Approximate values from a learned model for real and hypothetical materials

We ran ML-HSE06 on a learned potential's paths on Zn vacancy hopping in ZnTl2CeO6 (space group R3, #146) (ion charge: 2, path: the easiest) and found that its E_mig is 2.0 eV. When Li migration by the interstitial mechanism in LiCuS (space group Pnma) (charge: 1, path: the easiest) is calculated with ML-HSE06 on a learned potential's paths, the E_mig is 0.2 eV. When Ta migration by the vacancy mechanism in Ta3P (space group P42/n) (path: the easiest) is calculated with ML-r2SCAN on a learned potential's paths, the E_mig is 2.6 eV. When F migration by the vacancy mechanism in CsBr2F (space group P4/mmm) (charge: -1, path: the easiest) is calculated with ML-r2SCAN+rVV10 on a learned potential's paths, the E_mig is 0.4 eV. We ran ML-r2SCAN on a learned potential's paths on Cl migration by the vacancy mechanism in Nd3Si2Te8Cl (space group C2/c) (charge: -1, path: the easiest) and found that its E_mig is 1.6 eV. We ran ML-r2SCAN on a learned potential's paths on Ru interstitial migration in NbRu3 (space group Pm-3m, #221) (path: the easiest) and found that its E_mig is 0.5 eV. When Ir vacancy hopping in Cr2Ir6Cu (space group Fmmm, #69) (path: the easiest) is calculated with ML-r2SCAN on a learned potential's paths, the E_mig is 2.1 eV. When Ti interstitial migration in SrMg2Ti2O7 (space group Imm2, #44) (ion charge: 2, path: the easiest) is calculated with ML-HSE06 on a learned potential's paths, the E_mig is 1.6 eV. When Y vacancy hopping in yttrium pyrosilicate (space group R3, #146) (ion charge: 3, path: the easiest) is calculated with ML-HSE06 on a learned potential's paths, the E_mig is 1.8 eV. When Co interstitial migration in Ti8CoGa2 (space group Immm, #71) (path: the easiest) is calculated with ML-r2SCAN on a learned potential's paths, the E_mig is 0.7 eV. We ran ML-HSE06 on a learned potential's paths on Ba interstitial migration in Ba3Ti2O7 (space group I4/mmm, #139) (ion charge: 2, path: the easiest) and found that its E_mig is 0.9 eV. We ran ML-HSE06 on a learned potential's paths on Ag interstitial migration in Ca23AgHf4O32 (space group P2/m, #10) (ion charge: 2, path: the easiest) and found that its E_mig is 0.5 eV. When Zn vacancy hopping in ordered ZnTe0.5S0.5 (space group P-4m2, #115) (ion charge: 2, path: the easiest) is calculated with ML-r2SCAN+rVV10 on a learned potential's paths, the E_mig is 1.0 eV. When Zn interstitial migration in ordered Cd0.2Zn0.8S (space group R3m, #160) (ion charge: 2, path: the easiest) is calculated with ML-HSE06 on a learned potential's paths, the E_mig is 0.8 eV. When O migration by the vacancy mechanism in Fe3ReO8 (space group C2) (charge: -2, path: the easiest) is calculated with ML-HSE06 on a learned potential's paths, the E_mig is 0.9 eV. When Li vacancy hopping in Li2PdTeO6 (space group R3, #146) (ion charge: 2, path: the easiest) is calculated with ML-r2SCAN on a learned potential's paths, the E_mig is 1.2 eV. We ran ML-HSE06 on a learned potential's paths on Ca migration by the vacancy mechanism in Ca2TiO4 (space group Fd-3m) (charge: 2, path: the easiest) and found that its E_mig is 0.9 eV. We ran ML-r2SCAN on a learned potential's paths on O migration by the vacancy mechanism in BaSrGe2O6 (space group I4mm) (charge: -2, path: the easiest) and found that its E_mig is 0.6 eV. We ran ML-r2SCAN+U on a learned potential's paths on Sc vacancy hopping in pyrochlore Sc2Mn2O7 (ion charge: 3, path: the easiest) and found that its E_mig is 2.2 eV. When Al interstitial migration in Al2SeS2 (space group I41md, #109) (ion charge: 2, path: the easiest) is calculated with ML-r2SCAN+rVV10 on a learned potential's paths, the E_mig is 0.9 eV. When O interstitial migration in Ba4Ra2Cu9O15 (space group P1, #1) (ion charge: -2, path: the easiest) is calculated with ML-r2SCAN on a learned potential's paths, the E_mig is 1.3 eV. We ran ML-r2SCAN+rVV10 on a learned potential's paths on Mg migration by the vacancy mechanism in BaCaMgAs2 (space group Cmc21) (charge: 2, path: the easiest) and found that its E_mig is 1.2 eV. We ran ML-r2SCAN on a learned potential's paths on Sc vacancy hopping in Na3Sc2InS6 (space group C2/m, #12) (ion charge: 1, path: the easiest) and found that its E_mig is 1.7 eV. When O vacancy hopping in magnesium orthostannate (space group Fdd2, #43) (ion charge: -2, path: the easiest) is calculated with ML-r2SCAN on a learned potential's paths, the E_mig is 0.9 eV. We ran ML-r2SCAN on a learned potential's paths on Al vacancy hopping in Y7Al2Te2 (space group Imm2, #44) (path: the easiest) and found that its E_mig is 2.1 eV. When Ag vacancy hopping in Sr2Ag2TeSF2 (space group P4mm, #99) (ion charge: 1, path: the easiest) is calculated with ML-HSE06 on a learned potential's paths, the E_mig is 0.0 eV. When Te vacancy hopping in strontium telluride (space group Fm-3m, #225) (ion charge: -2, path: the easiest) is calculated with ML-HSE06 on a learned potential's paths, the E_mig is 1.9 eV. When Sr interstitial migration in Sr6SnO8 (space group Fm-3m, #225) (ion charge: 2, path: the easiest) is calculated with ML-HSE06 on a learned potential's paths, the E_mig is 2.7 eV. We ran ML-r2SCAN on a learned potential's paths on Ge vacancy hopping in Sc4Ge3 (space group Im-3m, #229) (path: the easiest) and found that its E_mig is 1.6 eV. When Mg vacancy hopping in Mg4SiGe3N8 (space group P-1, #2) (ion charge: 2, path: the easiest) is calculated with ML-r2SCAN on a learned potential's paths, the E_mig is 1.0 eV. We ran ML-HSE06 on a learned potential's paths on S interstitial migration in CaSi2AgIrS7 (space group P2/c, #13) (path: the easiest) and found that its E_mig is 0.8 eV. When O vacancy hopping in La2YScO (space group P4/mmm, #123) (path: the easiest) is calculated with ML-r2SCAN on a learned potential's paths, the E_mig is 2.2 eV.